{"compound": "(SnO2)0.385(Ga2O3)0.167(HfO2)0.333(In2O3)0.115 glass", "method": "ML-r²SCAN", "remark": "a learned potential made the glass", "static k value": 15.2}
{"compound": "(CaO)0.506(SiO2)0.371(P2O5)0.124 glass", "method": "ML-r²SCAN", "remark": "a learned potential made the glass", "static k value": 8.0}
{"compound": "amorphous Si80Al16Li4 oxide", "method": "ML-r²SCAN", "remark": "a learned potential made the glass", "static k value": 4.34}
{"compound": "amorphous Ta50Ni35B12Si3 oxide", "method": "ML-r²SCAN", "remark": "a learned potential made the glass", "static k value": 14.2}
{"compound": "SnO2–In2O3 glass (94.7 mol% SnO2, 5.3 mol% In2O3)", "method": "ML-r²SCAN", "remark": "a learned potential made the glass", "static k value": 14.8}
{"compound": "non-crystalline HfO2-ZnO-MgO (44 mol% ZnO and 6 mol% MgO, balance HfO2)", "method": "ML-r²SCAN", "remark": "a learned potential made the glass", "static k value": 17.0}
{"compound": "amorphous Ge43Al26W18Y13 oxide", "method": "ML-r²SCAN", "remark": "a learned potential made the glass", "static k value": 8.7}
{"compound": "Si0.62Al0.38O1.081N0.486 glass", "method": "ML-r²SCAN", "remark": "a learned potential made the glass", "static k value": 6.91}
{"compound": "Zn0.54Mg0.46O0.143N0.571 glass", "method": "ML-r²SCAN", "remark": "a learned potential made the glass", "static k value": 12.8}
{"compound": "amorphous Si62B19Ba10Ti9 oxide", "method": "ML-r²SCAN", "remark": "a learned potential made the glass", "static k value": 5.60}
{"compound": "Al0.53Si0.47O1.283N0.301 glass", "method": "ML-r²SCAN", "remark": "a learned potential made the glass", "static k value": 7.08}
{"compound": "(WO3)0.62(TiO2)0.18(TeO2)0.14(PbO)0.06 glass", "method": "ML-r²SCAN", "remark": "a learned potential made the glass", "static k value": 15.0}
{"compound": "(Al2O3)0.462(CaO)0.369(B2O3)0.077(SiO2)0.092 glass", "method": "ML-r²SCAN", "remark": "a learned potential made the glass", "static k value": 8.5}
{"compound": "amorphous B40La31Zn23Hf6 oxide", "method": "ML-r²SCAN", "remark": "a learned potential made the glass", "static k value": 14.3}
{"compound": "(HfO2)0.75(La2O3)0.088(Ta2O5)0.081(Sc2O3)0.081 glass", "method": "ML-r²SCAN", "remark": "a learned potential made the glass", "static k value": 20.4}
{"compound": "(Al2O3)0.374(In2O3)0.365(GeO2)0.174(WO3)0.087 glass", "method": "ML-r²SCAN", "remark": "a learned potential made the glass", "static k value": 12.1}